monoclinic CdTiAsP (space group Cc, No. 9), evaluated at temperature T = 300 K
functional: ML-r2SCAN+rVV10
κ-weighted median phonon relaxation time: 44 ps

monoclinic MgIn2Ta3N6 (space group C2/m, No. 12)
functional: ML-DFT (r2SCAN)
cohesive energy per atom with spin-orbit coupling (SOC): 5.76 eV atom⁻¹